Surrogate-model predictions

| formula | space group | case | theory | result |
|---|---|---|---|---|
| ZnO | P63mc | N migration by the interstitial mechanism, wurtzite, charge -1 | surrogate HSE06 | long-range migration barrier 1.52 eV |
| monoclinic HfO2 | P21/c | nearest-neighbour pair of a single Hf vacancy and P substituting for O | ML-estimated HSE06 | binding energy (positive if they attract) (P_O(+3) + v_Hf(0) → P_O–v_Hf(+3)) 8.68 eV |